Surrogate-model predictions for real and hypothetical materials (not simulated directly)

Crystal, Functional, Remark, Predicted Tauc optical gap [eV]
a-Ni44In10Se46 (at.%), ML-r2SCAN with HSE06's shift, a learned potential made the glass; this method failed a lab check, 1.78